A fitted model's guesses for known or invented materials:

Cu₂MoO₇Te in P2₁, #4 by ML-r²SCAN -> largest harvesting figure 1.81 GPa
Th2Pt2Sn in P4/mbm by ML-r²SCAN -> transverse sound speed 1.71 km/s